Values estimated by a neural network for real and hypothetical materials (not calculations):

Within ML-r2SCAN+rVV10, the (013) surface plane of SbPS (P2/m, monoclinic) is found to have an E_vac − E_F of 4.8 eV.
Ti at the Mo position in MoCu2O4 (Fddd, orthorhombic) was studied in ML-DD-RSH-CAM (remark: further charges may be stable), where its acceptor ionization energy (0/1−) equals 1.7 eV.
Within ML-HSE06 on a learned potential's paths, Hf vacancy migration in PbPtHf6 (Pm-3, cubic) (path: the easiest) is found to have an activation barrier for hopping of 0.8 eV.
Within ML-r2SCAN+rVV10, Sb3Te4AsSe2 (Pnma) (temperature: 300) is found to have an isotopically pure average lattice thermal conductivity at 300 K (r2SCAN, BTE) of 0.8 W m-1 K-1.